Within ML-r2SCAN, Ca₂Cu₂Ti (space group C2/c) is found to have a color coordinate L* of 82.0.
Within ML-r²SCAN shifted to the HSE06 gap, KCuSrF₆ (space group P312) is found to have a n at 589 nm of 1.51.